Please note that all values here are machine-learned estimates of the indicated method's results, not actual calculations or measurements. Some random noise has been added.

Surrogate HSE06 puts the Eb (neutral defects, > 0 is attractive) for the Co-Li pair (Co_Ge–Li_i) in zinc-blende SiGe (F-43m, long-range-ordered alloy) at about 1.3 eV.
What does surrogate HSE06 give for the binding energy (positive if they attract) (between neutral defects) of a Sb-for-Si substitution complexed with interstitial H in zinc-blende SiGe (chemically ordered alloy)? about 0.5 eV.
The surrogate HSE06 functional places the binding energy (positive if they attract) (between neutral defects) for interstitial Hf next to interstitial Zr in zinc-blende SiGe (F-43m, an ordered alloy) at 1.6 eV.
What does surrogate HSE06 give for the pairing energy (neutral defects, positive if bound) of the rhenium–iron complex (Re_Si–Fe_i) in zinc-blende Si0.5Ge0.5 (an ordered alloy)? 1.91 eV.
The surrogate HSE06 result for the complex binding energy (positive means attraction) for neutral defects of the Nb_Si–Fe_Si center in zincblende Si0.5Ge0.5 (ordered alloy structure) is 1.0 eV.
The surrogate HSE06 data give the overall cluster binding energy (all species neutral, positive when more stable than the fully separated parts) for a dopant-vacancy complex of composition AsSi2V in diamond-cubic Ge (Fd-3m) as 1.8 eV.
If surrogate HSE06 is used for the N-Co pair ($\mathrm{N_{i}}$–$\mathrm{Co_{i}}$) in zinc blende SiGe (ordered alloy), the resulting binding energy of the complex (neutral defects, energy released on pairing) is about 1.87 eV.
For a complex of a Si vacancy and vanadium in an interstitial position in zincblende GeSi (modeled as an ordered alloy), the surrogate HSE06 binding energy for neutral pair from neutral constituents (energy cost of separating the pair) is 3.18 eV.
Going by surrogate HSE06, the interstitial-to-cluster binding energy for an extra oxygen atom between lattice sites held at the vacancy-centred Sb3V cluster in Ge (remark: all defects neutral) should be 1.2 eV.
The surrogate HSE06 result for the binding energy for neutral pair from neutral constituents (positive = bound) of a pair made of an interstitial vanadium atom and an interstitial vanadium atom in zincblende Si0.5Ge0.5 (compositionally ordered alloy) is about 0.9 eV.
In the case of a vacancy of Si next to Y on Si's site in zinc-blende SiGe (F-43m, an ordered alloy), the pair binding energy for neutral pair from neutral constituents (energy cost of separating the pair) from surrogate HSE06 is 2.72 eV.
